Estimates from a network trained on simulations for materials that may not exist (not first-principles results).

KSrBi2 (C2/m) by ML-DFT (r2SCAN) (remark: without LO-TO splitting) → highest zone-center phonon 136 cm-1
SrPd2(110)/orthorhombic BaTiO3(100) interface by ML-r2SCAN+rVV10 with HSE06 band edges (remark: this method failed a lab check) → electron barrier 0.16 eV
chalcopyrite BeGeAs2, vanadium substitutional on germanium by an ML model of the study of a defect (r2SCAN, against HSE06's band edges) (remark: further charges may be stable) → defect's formation energy in mid-gap, under the growth that favours it 1.16 eV
Mg5Au2In4 (Pbam) by ML-DFT (r2SCAN) → resistivity at 300 K 13.0 μΩ cm